Surrogate-model predictions

Task: estimate the estimated HSE06 result for Co on C's site next to N on C's site in C [Fd-3m].
Answer: complex binding energy with E_F at mid-gap 3.02 eV

Q: What does surrogate HSE06 give for Br on Se's site next to Cu on W's site in bulk 2H-WSe2?
A: The charge-neutral pair binding energy is 1.96 eV.

Task: estimate the estimated HSE06 result for an extra H atom between lattice sites in the first coordination shell of K at an interstitial site in beta-Si3N4.
Answer: binding energy (Fermi level at the conduction band's bottom) 0.02 eV

Task: estimate the ML-predicted HSE06 result for vanadium at the Si position paired with an interstitial Cl atom in 4H-silicon carbide.
Answer: binding energy for (vanadium_Si-Cl_i)′′ formed from vanadium_Si′ + Cl_i′ (positive means attraction) 0.67 eV

Task: estimate the surrogate HSE06 result for the 1NN complex of a single Lu atom replacing Zr with one Be atom in place of a host Zr atom in monoclinic ZrO2.
Answer: defect-pair binding energy for Be_Zr(+1) + Lu_Zr(0) → Be_Zr–Lu_Zr(+1) 1.24 eV

Q: What does surrogate HSE06 give for a nearest-neighbor pair of Nb at a Zn site and substitutional B on the Ga sublattice in InGaZnO4 [P2/m] (an ordered alloy)?
A: The binding energy (positive if they attract) (B_Ga(0) + Nb_Zn(+3) → B_Ga–Nb_Zn(+3)) is 0.39 eV.

Q: What does ML-HSE06 give for the nearest-neighbour pair of Fe on the Al sublattice and one Sn atom in place of a host Al atom in wurtzite AlN?
A: The binding energy (positive if they attract) (Fe_Al(-1) + Sn_Al(-1) → Fe_Al–Sn_Al(-2)) is -0.11 eV.

Task: estimate the estimated HSE06 result for an O_As substitution paired with zirconium at a gallium site in zinc-blende GaAs.
Answer: equilibrium binding energy at mid-gap 0.59 eV

Task: estimate the ML-HSE06 result for a Ni_i interstitial beside Ag on the Ce site in ceria (CeO2) [Fm-3m].
Answer: binding energy for Ag_Ce(-1) + Ni_i(+3) → Ag_Ce–Ni_i(+2) 2.01 eV

Q: What does ML-HSE06 give for a single Li atom replacing La immediately neighbouring interstitial Mn in hexagonal La2O3?
A: The association energy for Li_La(-1) + Mn_i(+4) → Li_La–Mn_i(+3) is 2.77 eV.

Task: estimate the ML-predicted HSE06 result for a V_O vacancy beside Ge on the Zr site in zircon, ZrSiO4.
Answer: reaction energy gain for Ge_Zr(0) + v_O(+2) → Ge_Zr–v_O(+2) 0.89 eV

Q: What does estimated HSE06 give for the nearest-neighbour pair of Fe at a site normally held by Sc and a single Te atom replacing O in cubic Sc2O3 [Ia-3]?
A: The binding energy of the complex formed via Fe_Sc(0) + Te_O(0) → Fe_Sc–Te_O(0) is 1.21 eV.

Task: estimate the surrogate HSE06 result for the Ag_Zn-Be_Zn pair in B4 ZnO.
Answer: binding energy associated with Ag_Zn(+1) + Be_Zn(0) → Ag_Zn–Be_Zn(+1) 0.32 eV

Task: estimate the ML-HSE06 result for a nearest-neighbor pair of Sn on the B site and N on the B site in bulk hexagonal BN.
Answer: complex binding energy, N_B(0) + Sn_B(+1) → N_B–Sn_B(+1) 0.93 eV

Task: estimate the ML-estimated HSE06 result for a N_i interstitial beside indium in place of one silicon atom in diamond cubic Si [Fd-3m].
Answer: equilibrium binding energy at mid-gap 1.02 eV

Task: estimate the surrogate HSE06 result for substitutional Re on the Al site and the Mn-on-Al substitution on neighbouring sites in alpha-Al2O3 [R-3c].
Answer: binding energy of the +3 complex -0.56 eV

Task: estimate the ML-estimated HSE06 result for As on Ge's site next to W on Ge's site in rutile GeO2 [P42/mnm].
Answer: complex binding energy, As_Ge(+1) + W_Ge(0) → As_Ge–W_Ge(+1) 0.46 eV

Task: estimate the ML-HSE06 result for Mg on the In site beside F at a P site in ZB InP.
Answer: binding energy (positive if they attract) (between neutral defects) 1.93 eV

Q: What does ML-estimated HSE06 give for a chlorine interstitial next to a N_i interstitial in bixbyite In2O3 [Ia-3]?
A: The energy lowering upon pairing, Cl_i(+1) + N_i(+1) → Cl_i–N_i(+2) is 0.09 eV.

Q: What does ML-HSE06 give for an extra, interstitial As atom paired with an extra, interstitial F atom in CuAu-I ordered InGaAs2 [P-4m2] (an ordered alloy)?
A: The binding energy (positive if they attract) (As_i(+2) + F_i(-1) → As_i–F_i(+1)) is 0.99 eV.

Q: What does ML-estimated HSE06 give for one Zr atom in place of a host Cd atom adjacent to the Sn_Cd substitutional defect in zinc-blende CdTe?
A: The binding energy (attraction positive) for Sn_Cd(+2) + Zr_Cd(+2) → Sn_Cd–Zr_Cd(+4) is -0.99 eV.

Q: What does ML-HSE06 give for a beryllium atom occupying a gallium site paired with a lithium atom at an interstitial site in zinc-blende GaP?
A: The binding energy with the Fermi level at the conduction band's bottom is 0.5 eV.

Q: What does estimated HSE06 give for a complex of a magnesium atom occupying a gallium site and tantalum at a gallium site in wurtzite GaN?
A: The binding energy (positive if they attract) (Mg_Ga(-1) + Ta_Ga(+2) → Mg_Ga–Ta_Ga(+1)) is 1.04 eV.

Q: What does ML-predicted HSE06 give for the nearest-neighbour pair of P on the Zn sublattice and substitutional La on the Zn site in zinc-blende ZnSe?
A: The neutral complex dissociation energy is 1.45 eV.